Formula  Space group  Theory  Imaginary part of the interband dielectric function at 1.5 eV
hexagonal CeHf4AsN2  No. 187  ML-DFT (r2SCAN)  24.1
rhombohedral Ag3Zn9Al5Ca2  No. 166  ML-DFT (r2SCAN)  39.7
Hf3ZnAl2  P4/mmm  ML-DFT (r2SCAN)  20.6
tetragonal GaNiAl  No. 107  ML-DFT (r2SCAN)  20.2
tetragonal Zn2AuBaP  No. 107  ML-DFT (r2SCAN)  9.9
trigonal Pd6Zn4AlSc  No. 164  ML-DFT (r2SCAN)  10.6
La4RuIr2Pt  R-3m  ML-DFT (r2SCAN)  29.2
CaIn6Sn5  Immm  ML-DFT (r2SCAN)  43.6
K3Ti3Ge2Te12  P-3m1  ML-r2SCAN+rVV10  7.5
Y3Zr8Zn2Ga2  P3m1  ML-DFT (r2SCAN)  27.8
monoclinic Cu5Ge2HPt9  No. 12  ML-DFT (r2SCAN)  26.5
tetragonal RhSr3C4  No. 123  ML-DFT (r2SCAN)  5.01
tetragonal ZnGa3Pd4La2  No. 115  ML-DFT (r2SCAN)  17.2
hexagonal GaPtIrY  No. 186  ML-DFT (r2SCAN)  24.7
tetragonal Al2PdPtLa  No. 129  ML-DFT (r2SCAN)  18.0
rhombohedral Rh3Ir6Ga5Ti2  No. 160  ML-DFT (r2SCAN)  25.4